Estimates for ideal, clean interfaces

rhombohedral LiPb (10-11)/cubic antiperovskite K3OI (100) stack by ML-r²SCAN+rVV10 (remark: this method failed a lab check: work of separation) → work of separation 0.96 J/m²
orthorhombic perovskite GdGaO3 (110)/rhombohedral ZnPtF6 (01-12) stack by ML-r²SCAN+rVV10 → work of separation 1.41 J/m²
tetragonal MoSi2 (101)/tetragonal TiH2 (112) stack by ML-r²SCAN+rVV10 → work of separation 2.39 J/m²
tetragonal Pt2Si (100)/orthorhombic BaNb2O6 (001) stack by ML-r²SCAN+rVV10 (remark: this method failed a lab check: work of separation) → work of separation 1.05 J/m²
hexagonal Ru (0001)/hexagonal Ti (0001) stack by ML-r²SCAN+rVV10 → work of separation 5.84 J/m²
TaN-ended Ta2N (−12−11)–Ir (111) interface by ML-r²SCAN+rVV10 (remark: this method has passed no lab check, and failed one on pairs that react) → work of separation 5.24 J/m²
cubic InAs (110)/cubic BaS (100) stack by ML-r²SCAN+rVV10 → work of separation 0.37 J/m²
cubic LaPd3 (111)/cubic CdS (110) stack by ML-r²SCAN+rVV10 (remark: this method failed a lab check: work of separation) → work of separation 1.39 J/m²
P63/mmc TiSe(10-10) on Fm-3m Na2Se(110) by ML-r²SCAN+rVV10 (remark: this method failed a lab check: work of separation) → work of separation 0.73 J/m²
body-centered cubic W (100)/cubic MgSe2 (110) stack by ML-r²SCAN+rVV10 (remark: this method failed a lab check: work of separation) → work of separation 3.06 J/m²
orthorhombic Ru4Si3 (010)/hexagonal Ru (10-10) stack by ML-r²SCAN+rVV10 → work of separation 4.92 J/m²
tetragonal Ti4O5 (001)/cubic RbBr (100) stack by ML-r²SCAN+rVV10 (remark: this method failed a lab check: work of separation) → work of separation 0.6 J/m²
body-centered cubic W (100)/hexagonal Mg (10-10) stack by ML-r²SCAN+rVV10 → work of separation 3.18 J/m²
Fm-3m LiCl(100) on F-43m GaSb(110) by ML-r²SCAN+rVV10 → work of separation 0.21 J/m²
hexagonal close-packed Os (10-11)/trigonal Ta2C (0001) stack by ML-r²SCAN+rVV10 → work of separation 6.96 J/m²
Ni(111) on ZrO2-ended BaZrO3(001) (cubic perovskite structure) by ML-r²SCAN+rVV10 (remark: this method failed a lab check: a work of adhesion's change between two substrates) → work of separation 1.53 J/m²
hexagonal Ti2InN (10-10)/chalcopyrite AgAlTe2 (101) stack by ML-r²SCAN+rVV10 (remark: this method failed a lab check: work of separation) → work of separation 0.91 J/m²
hexagonal BaAg5 (10-10)/cubic BaS (100) stack by ML-r²SCAN+rVV10 (remark: this method failed a lab check: work of separation) → work of separation 0.66 J/m²
full-Heusler Co2FeAl (100)/tetragonal Cu2HgSiTe4 (001) stack by ML-r²SCAN+rVV10 (remark: this method failed a lab check: work of separation) → work of separation 2.37 J/m²
cubic Fe (110)/orthorhombic TiSi (110) stack by ML-r²SCAN+rVV10 → work of separation 3.5 J/m²
cubic Laves phase YRh2 (111)/413 MAX phase AlTi4N3 (0001) stack by ML-r²SCAN+rVV10 → work of separation 3.8 J/m²
Pm-3m VRh3(100) on Fm-3m LaSe(100) by ML-r²SCAN+rVV10 → work of separation 2.64 J/m²
cubic NiAl (111)/monoclinic TaSe3 (001) stack by ML-r²SCAN+rVV10 → work of separation 1.63 J/m²
tetragonal FeF2 (101)/orthorhombic SiSe2 (100) stack by ML-r²SCAN+rVV10 → work of separation 0.22 J/m²